Provenance: each value below was estimated by a machine-learned model emulating the named method, and none was calculated or measured. Some random noise has been added.

Going by ML-estimated HSE06, the binding energy (positive if they attract) (between neutral defects) for the Ba(Ge)-Br(Si) associate in zincblende Si₀.₅Ge₀.₅ (alloy in an ordered configuration) should be about 3.5 eV.
As for a vacancy decorated with four Al on adjacent substitutional sites in diamond cubic Si (Fd-3m), the vacancy-dopant cluster binding energy (amount by which the neutral cluster lies below all its isolated neutral parts) with ML-estimated HSE06 comes out at about 4.5 eV.
With exchange and correlation described by ML-estimated HSE06, the binding energy (positive means attraction) for neutral defects for the Cr_Si–Al_Si pair in zinc-blende Si0.5Ge0.5 (ordered mixed crystal) is 0.63 eV.
If you need the Eb (neutral pair from neutral constituents, isolated defects minus complex) for the complex formed by a vanadium atom occupying a Ge lattice site and Ru in an interstitial position in zincblende Si0.5Ge0.5 (F-43m, No. 216, an ordered alloy), ML-estimated HSE06 gives 1.3 eV.
The ML-estimated HSE06 result for the binding energy E$_{b}$ for neutral pair from neutral constituents (> 0 is attractive) of C at the Si position adjacent to Sc at the Si position in zinc-blende Si$_{0.5}$Ge$_{0.5}$ (F$\bar{4}$3m, No. 216, an ordered alloy) is -0.08 eV.
For a system consisting of a vacancy whose nearest neighbours include one P in diamond cubic Si (Fd-3m) after capturing an extra gold atom between lattice sites, the ML-estimated HSE06 trap binding energy (last interstitial only, all species neutral, positive if trapped) is 6.2 eV.
